Approximate values: calculated results with some random noise added.

The approximate r²SCAN segregation energy (from the interior of Si0.5Ge0.5) for Se substituting for Ge or Si at the Si0.5Ge0.5/Si(001) heterointerface (2D concentration of 0.84×10¹⁴ atoms per cm²) (remark: the alloy is an ordered stand-in) is about -0.08 eV.
Result for H in an interfacial interstitial site of the Si0.5Ge0.5/Si(001) heterostructure (2D concentration of 1.69×10¹⁴ atoms per cm²) (remark: the alloy is an ordered stand-in), approximate r²SCAN level, segregation energy (from the interior of Si0.5Ge0.5): about -0.17 eV.
The approximate r²SCAN prediction for the segregation energy (from the interior of Si0.25Ge0.75) of carbon replacing germanium or silicon at the interface between the Ge layer and the Si0.25Ge0.75(001) substrate (2D concentration of 1.59×10¹⁴ atoms per cm²) (remark: the alloy is an ordered stand-in) is about -0.01 eV.
When Bi_As or Bi_P at the In0.5Ga0.5P/GaAs(001) interface (2D concentration of 1.56×10¹⁴ atoms per cm²) is treated with approximate HSE06, the segregation energy (from the interior of GaAs) is about 0.0 eV.
We report the approximate r²SCAN segregation energy (from the interior of GaSb) for InAs on (001) GaSb with B substitution for Ga at the interface (2D concentration of 1.33×10¹⁴ atoms per cm²) as -0.01 eV.
System: Cl in an interfacial interstitial site of the Si0.5Ge0.5/Si(110) heterostructure (2D concentration of 0.6×10¹⁴ atoms per cm²) (remark: the alloy is an ordered stand-in); functional: approximate r²SCAN; segregation energy (from the interior of Si): about -0.24 eV.
The approximate r²SCAN segregation energy (from the interior of Si) for F in an interfacial interstitial site of the Ge-on-Si(001) heterostructure (2D concentration of 1.69×10¹⁴ atoms per cm²) is -0.19 eV.
We report the approximate r²SCAN segregation energy (from the interior of GaAs) for O in place of As at the interface of Al0.5Ga0.5As on GaAs(001) (0.78×10¹⁴ per cm²) as about -1.05 eV.
Within approximate HSE06, the segregation energy (from the interior of Si) for Cu in an interfacial interstitial site of the Si0.5Ge0.5/Si(001) heterostructure (2D concentration of 1.69×10¹⁴ atoms per cm²) (remark: another sort of site lies lower; the alloy is an ordered stand-in) comes to -0.02 eV.
For Sb substituting for Ge or Si at the Si0.5Ge0.5/Si(111) heterointerface (2D concentration of 0.65×10¹⁴ atoms per cm²) (remark: the alloy is an ordered stand-in), approximate r²SCAN gives the segregation energy (from the interior of Si0.5Ge0.5) as -0.10 eV.
Entry for Te substituting for Ge or Si at the Si0.5Ge0.5/Si(111) heterointerface (2D concentration of 0.65×10¹⁴ atoms per cm²) (remark: the alloy is an ordered stand-in): approximate r²SCAN segregation energy (from the interior of Si0.5Ge0.5) = 0.02 eV.
We report the approximate r²SCAN segregation energy (from the interior of In0.5Ga0.5P) for Sn_Ga or Sn_In at the In0.5Ga0.5P/GaAs(001) interface (2D concentration of 0.78×10¹⁴ atoms per cm²) as about -0.09 eV.
Based on approximate HSE06, the segregation energy (from the interior of Si) for B substituting for Ge or Si at the Si0.5Ge0.5/Si(111) heterointerface (2D concentration of 1.95×10¹⁴ atoms per cm²) (remark: the alloy is an ordered stand-in) is estimated at about -0.24 eV.
If you need the segregation energy (from the interior of Si0.75Ge0.25) for Sn substituting for Ge or Si at the Si0.75Ge0.25/Si(001) heterointerface (2D concentration of 1.69×10¹⁴ atoms per cm²) (remark: the alloy is an ordered stand-in), approximate r²SCAN gives about 0.02 eV.
Approximate r²SCAN | indium replacing germanium or silicon at the interface between the Ge layer and the Si0.25Ge0.75(001) substrate (2D concentration of 0.79×10¹⁴ atoms per cm²) (remark: the alloy is an ordered stand-in) | segregation energy (from the interior of Ge) | about 0.00 eV
